Estimates for ideal, clean interfaces

crystal & theory & remark & ideal work of separation (W$_{sep}$) [J/m2] \\
\hline
P42/mnm CrO2(110) on Immm V3B4(001) & ML-r2SCAN+rVV10 & - & 3.61 \\
Ta$_3$AlC$_2$(0001) [P6$_3$/mmc]/BaO(100) [Fm$\bar{3}$m] & ML-r2SCAN+rVV10 & this method failed a lab check: work of separation & 1.19 \\